Machine-learning estimates, not calculations

Within surrogate r2SCAN+rVV10, LuMg (100) grown on SrZn2As2 (10-11) (remark: this method failed a lab check: work of separation) is found to have a work of separation (WoS) of 1.94 J m⁻². Within surrogate r2SCAN+rVV10, LaRu2 (111) grown on CoSn2 (100) is found to have a work of separation (WoS) of 2.61 J m⁻².